# Predictions of a model fitted to DFT for real and hypothetical materials

Ca3Ni4Ga2 (#12)
functional: ML-r²SCAN
room-temperature resistivity: 22 micro-ohm cm

Ba2CaNi (#2)
functional: ML-PBEsol + spin-orbit coupling
room-temperature resistivity: 88 micro-ohm cm

Au7P3 (#148)
functional: ML-GGA-PBEsol
room-temperature resistivity: 59 micro-ohm cm

NdIrTe (#216)
functional: ML-PBEsol + spin-orbit coupling
room-temperature resistivity: 50 micro-ohm cm

PuLaAuSi3 (#189)
functional: ML-r²SCAN
room-temperature resistivity: 109 micro-ohm cm

V4CP2N (P-3m1)
functional: ML-r²SCAN
room-temperature resistivity: 30 micro-ohm cm

CaPd2Si (Pnma)
functional: ML-r²SCAN
room-temperature resistivity: 29 micro-ohm cm

Hf2MgC (P63/mmc)
functional: ML-r²SCAN
room-temperature resistivity: 21 micro-ohm cm

LaAl2Ga3 (#191)
functional: ML-r²SCAN
room-temperature resistivity: 21 micro-ohm cm

Lu2In3Cd5 (Ibam)
functional: ML-r²SCAN
room-temperature resistivity: 26 micro-ohm cm

ThNiAl (#189)
functional: ML-r²SCAN
room-temperature resistivity: 49 micro-ohm cm

BaTi6Se8 (#147)
functional: ML-r²SCAN
room-temperature resistivity: 176 micro-ohm cm

LiU4Ga4Co2Os2 (P4/mmm)
functional: ML-GGA-PBEsol
room-temperature resistivity: 96 micro-ohm cm

Mn3CoSi (#1)
functional: ML-GGA-PBEsol
room-temperature resistivity: 164 micro-ohm cm

Ta2V2SiTe3 (#13)
functional: ML-r²SCAN
room-temperature resistivity: 99 micro-ohm cm

Ca4Ag2N (#141)
functional: ML-GGA-PBEsol
room-temperature resistivity: 30 micro-ohm cm

Sn2B2Ga (R-3m)
functional: ML-GGA-PBEsol
room-temperature resistivity: 10 micro-ohm cm

Dy2YTi2ZnGe3 (P1)
functional: ML-r²SCAN
room-temperature resistivity: 110 micro-ohm cm

Ti4Co7Ge4 (P6/mmm)
functional: ML-r²SCAN
room-temperature resistivity: 102 micro-ohm cm

Nb3VAu4Se8 (P4mm)
functional: ML-GGA-PBEsol
room-temperature resistivity: 101 micro-ohm cm

ordered Zr0.75Ti0.25N (#221)
functional: ML-r²SCAN
room-temperature resistivity: 22 micro-ohm cm

Cu3Ni9Ge12Pt5 (#164)
functional: ML-r²SCAN
room-temperature resistivity: 20 micro-ohm cm

Ni2Sn3 (#164)
functional: ML-r²SCAN
room-temperature resistivity: 11 micro-ohm cm

PtZnSb (#216)
functional: ML-PBEsol + spin-orbit coupling
room-temperature resistivity: 16 micro-ohm cm

RbPt4Ga4 (#87)
functional: ML-r²SCAN
room-temperature resistivity: 32 micro-ohm cm

ScAu2 (#139)
functional: ML-PBEsol + spin-orbit coupling
room-temperature resistivity: 11 micro-ohm cm

LaRhAu2 (#15)
functional: ML-r²SCAN
room-temperature resistivity: 37 micro-ohm cm

Ba8In2Ga (C2/m)
functional: ML-r²SCAN
room-temperature resistivity: 186 micro-ohm cm

SrMg (Pm-3m)
functional: ML-r²SCAN
room-temperature resistivity: 16 micro-ohm cm

SrRh2Ga2 (#70)
functional: ML-r²SCAN
room-temperature resistivity: 52 micro-ohm cm

Mg2RhIn3 (#51)
functional: ML-r²SCAN
room-temperature resistivity: 20 micro-ohm cm

SrCa2P3Ir3 (#198)
functional: ML-PBEsol + spin-orbit coupling
room-temperature resistivity: 105 micro-ohm cm